Estimates for ideal, clean interfaces

| crystal | theory | remark | interfacial work of separation [J m-2] |
|---|---|---|---|
| Ho(0001) deposited on PtTe2(0001) | ML-r²SCAN+rVV10 | - | 2.17 |
| LaPd3(111) deposited on FeSn(0001) | ML-r²SCAN+rVV10 | - | 2.51 |
| film of Hf(0001) on rhombohedral perovskite-structured LaAlO3(11−20) | ML-r²SCAN+rVV10 | this method failed a lab check: a work of adhesion's change between two substrates | 2.3 |
| Ba3V2O8(0001) deposited on CaI2(0001) | ML-r²SCAN+rVV10 | - | 0.2 |
| Mo3Ge(110) deposited on SrCN2(11-20) | ML-r²SCAN+rVV10 | this method failed a lab check: work of separation | 1.32 |
| ZrSiS(001) deposited on CaZn2P2(10-11) | ML-r²SCAN+rVV10 | this method failed a lab check: work of separation | 0.44 |
| Pd3Sn(111) deposited on MoC(10-10) | ML-r²SCAN+rVV10 | - | 3.23 |
| Fe3Al(100) deposited on WSe2(0001) | ML-r²SCAN+rVV10 | this method failed a lab check: work of separation | 1.2 |
| P4/mmm CuAu(101) on I41/amd YPO4(100) | ML-r²SCAN+rVV10 | this method failed a lab check: work of separation | 0.72 |
| ThTe(110) deposited on HgCdO2(11-1) | ML-r²SCAN+rVV10 | this method failed a lab check: work of separation | 3.44 |
| Pm-3m HoRh(111) on I41/amd Sn(110) | ML-r²SCAN+rVV10 | - | 2.95 |
| Lu(0001) deposited on In(101) | ML-r²SCAN+rVV10 | - | 2.42 |
| Be2C(111) deposited on Cu3PSe4(110) | ML-r²SCAN+rVV10 | - | 0.55 |
| Pm-3m HoTl(110) on C2/m Pt3Si(11-1) | ML-r²SCAN+rVV10 | - | 3.4 |
| TiAl(001) deposited on ZrPtGe(001) | ML-r²SCAN+rVV10 | - | 4.37 |
| CoAl(110) deposited on monoclinic MoO2(010) | ML-r²SCAN+rVV10 | - | 1.95 |
| Au(111) deposited on ScPO4(100) | ML-r²SCAN+rVV10 | this method failed a lab check: work of separation | 0.48 |
| Cu3Sn(021) deposited on PrMg(100) | ML-r²SCAN+rVV10 | - | 2.36 |
| Ta4AlC3(0001) deposited on Zr3Ge(100) | ML-r²SCAN+rVV10 | - | 3.75 |
| W2B(211) deposited on AgCuS(010) | ML-r²SCAN+rVV10 | this method failed a lab check: work of separation | 2.99 |
| film of Rh(001) on K2NiF4-structured Sr2TiO4(001) | ML-r²SCAN+rVV10 | this method failed a lab check: a work of adhesion's change between two substrates | 1.26 |
| Li(100) deposited on Ba3SnO(100) | ML-r²SCAN+rVV10 | - | 1.08 |
| NbSi2(10-11) deposited on CuTe(001) | ML-r²SCAN+rVV10 | - | 1.13 |
| SrSb2O6(11-20) deposited on HfS2(0001) | ML-r²SCAN+rVV10 | - | 0.27 |
| P63mc CdSe(11-20) on Fm-3m Cs2SnCl6(100) | ML-r²SCAN+rVV10 | - | 0.2 |
| Fm-3m VN(100) on Cmmm Ta5B6(111) | ML-r²SCAN+rVV10 | - | 2.47 |
| Pt2Si3(0001) deposited on Hf3AlN(001) | ML-r²SCAN+rVV10 | - | 3.47 |
| Pm-3m AuZn(110) on F-43m TmNiSb(110) | ML-r²SCAN+rVV10 | this method failed a lab check: work of separation | 2.17 |
| bcc W(110) deposited on Nb3B2(110) | ML-r²SCAN+rVV10 | - | 7.04 |
| FeCo(110) deposited on Co2MnGa(110) | ML-r²SCAN+rVV10 | - | 5.26 |
| Ta4AlC3(0001) deposited on ThIr5(10-10) | ML-r²SCAN+rVV10 | - | 5.49 |
| VTc(111) deposited on MgO2H2(0001) | ML-r²SCAN+rVV10 | this method failed a lab check: work of separation | 0.9 |